Surrogate-model predictions

{"formula": "bixbyite In2O3", "sg": "Ia-3", "case": "calcium–aluminum complex (CaIn–AlIn)", "xc": "estimated DFT-HSE06", "E_bind (positive = bound) for Al_In^{0} + Ca_In^{0} → (Al_In-Ca_In)^{0} [eV]": 0.44}
{"formula": "Si2N2O", "sg": "Cmc21", "case": "Cd on Si's site next to a vacancy of Si", "xc": "ML-DFT-HSE06", "E_bind (positive = bound) for Cd_Si^{2-} + V_Si^{2-} → (Cd_Si-V_Si)^{4-} [eV]": -0.96}
{"formula": "ferroelectric orthorhombic HfO2", "case": "hydrogen–sodium complex (H_i–Na_Hf)", "xc": "ML-predicted DFT-HSE06", "E_bind (positive = bound) for EF = Ev + Eg/2 [eV]": 1.16}
{"formula": "GaP", "case": "fluorine–bromine complex (FP–BrP)", "xc": "ML-DFT-HSE06", "E_bind (positive = bound) for Br_P^{0} + F_P^{-} → (Br_P-F_P)^{-} [eV]": 1.2}
{"formula": "hexagonal La2O3", "case": "selenium–magnesium complex (SeO–MgLa)", "xc": "estimated DFT-HSE06", "E_bind (positive = bound) for EF = Ev + Eg/2 [eV]": 0.83}
{"formula": "Ge", "case": "titanium–tellurium complex (TiGe–TeGe)", "xc": "ML-DFT-HSE06", "E_bind (positive = bound) for n-type limit, EF = Ec [eV]": 0.27}
{"formula": "monoclinic ZrO2", "sg": "P2_1/c", "case": "titanium–sulfur complex (TiZr–SO)", "xc": "ML-predicted DFT-HSE06", "E_bind (positive = bound) for neutral defects [eV]": 0.64}
{"formula": "AlN", "case": "oxygen–nickel complex (O_i–Ni_i)", "xc": "ML-estimated DFT-HSE06", "E_bind (positive = bound) for Ni_i^{0} + O_i^{0} → (Ni_i-O_i)^{0} [eV]": 1.26}
{"formula": "Si", "case": "complex of a vanadium interstitial and substitutional boron", "xc": "surrogate DFT-HSE06", "E_bind (positive = bound) for p-type limit, EF = Ev [eV]": 0.96}
{"formula": "β-Si3N4", "case": "indium–indium complex (InSi–InSi)", "xc": "estimated DFT-HSE06", "E_bind (positive = bound) for neutral defects [eV]": 0.38}
{"formula": "rhombohedral perovskite LaAlO3", "case": "nickel–beryllium complex (NiAl–BeLa)", "xc": "surrogate DFT-HSE06", "E_bind (positive = bound) for n-type limit, EF = Ec [eV]": 0.01}
{"formula": "α-quartz SiO2", "case": "germanium–bromine complex (GeSi–BrO)", "xc": "ML-predicted DFT-HSE06", "E_bind (positive = bound) for n-type limit, EF = Ec [eV]": 0.68}